Properties predicted by machine learning for known or invented materials (not first-principles results).

Calculations on SrMo(GaO3)2 in R-3 with ML-r2SCAN+U shifted to the HSE06 gap yield an estimated offset of the absorption onset above the band gap of 0.217 eV.